Estimates, from a fitted model

For each compound: ML-estimated band-gap energy [eV]; ML-estimated melting temperature [kelvins]; ML-estimated Debye temperature [kelvin]; ML-estimated volume per atom V₀ [Å^3]
SnH5C2SBrN6 = 3.23, 510, 227, 13.29
Lu0.97Gd0.03MoO4Cl = 3.43, 1600, 279, 16.89
Ba3S4 = 2.55, 1500, 216, 29.4
AgIn2LiS4 = 2.44, 1200, 240, 23.3
Ta1.9Nb0.1AgPS10 = 1.76, 990, 201, 23.3
K3B6Te10Br = 1.79, 850, 161, 29.0
PrAl3S6 = 2.89, 1500, 341, 21.0
SrEr2S4 = 2.98, 2000, 284, 23.9